Estimates, from a fitted model

Columns: ML-estimated band gap [electron volts]; ML-estimated room-temperature thermal conductivity [W m⁻¹ K⁻¹]; ML-estimated polycrystalline bulk modulus [GPa]
Zn2SiGeP4 is 2.02 20 88
Cu6Ti6H12O24 is 2.78 2.9 81
HfNbN3 is 1.58 6.8 243
In0.8Ga0.2As0.7P0.3 is 0.87 6.4 65
Cd0.99Zn0.01O is 2.44 6.6 149
Na0.6Li0.4ScAs2O7 is 5.10 2.8 75
ordered BaCaB2S5 is 3.33 1.3 36.6
Ca1.2Sr0.8Mn3O8 is 1.50 2.9 155
Ag2P2CuO7 is 2.39 1.6 60
V4YHSe12 is 0.46 1.2 39.0
Ba0.97Cr0.03PS3 is 3.32 1.1 29.6
Mg4CaTeAs4S10 is 2.08 1.2 37.7
CsInGe1.5Sn0.5S6 is 2.76 0.77 23.9
Al0.98Ga0.02As is 2.24 39 74
Tl3Sb2Cl9 is 2.97 0.43 18.4
MoCuHoNaO6 is 2.13 2.1 87
CsGa0.9Al0.1Te2 is 1.76 0.75 14.6
PrTa5O14 is 4.22 2.2 197
CsYTe2.97As0.03O8 is 3.41 1.1 38.3
TlYSe2 is 1.54 1.2 42.0
CsMg2B3O7 is 6.96 2.8 58
Al0.95In0.05As0.69Sb0.31 is 1.75 12 68
TiSe1.9S0.1 is 0.08 3.0 39.3
LaMo0.08S0.92F is 2.20 2.3 94